Properties predicted by machine learning for known or invented materials (not simulated directly):

formula, symmetry, system, functional, ionization potential [eV]
Tl2LuIn5Te10, C2/m, (100) surface, ML-DFT-r2SCAN, 5.4
LiTlHgZnS4(101) surface, I-4, -, ML-DFT-r2SCAN, 6.0
ZnSeO4, Cmcm, (110) surface, ML-r²SCAN+U+rVV10, 8.6
Na2LiGaAs2(041) surface, Cmce, -, ML-DFT-r2SCAN, 3.6
melilite-type La2Be2GeO7(201) surface, -, -, ML-DFT-r2SCAN, 5.9
BaLaAuS3(100) surface, Amm2, -, ML-r²SCAN+rVV10, 4.6
CaMnTa4O12, Cmmm, (010) surface, ML-DFT-r2SCAN, 5.8
Ni(BrO3)2(100) surface, Fdd2, -, ML-DFT-r2SCAN, 7.3